Estimates, from a fitted model

# ML-estimated highest phonon frequency [cm⁻¹]; ML-estimated enthalpy of formation from the elements [eV/atom]
RbSb(SiO3)3 = 1129 -2.66
Ho2Zn6Ge3 = 237 -0.44
CrTeSe4 = 275 -0.31
AgFe0.08V0.92OF4 = 959 -2.27
F-43m ErAlPd4 = 308 -0.88
AgSbC = 982 0.68
CaP2 = 445 -0.87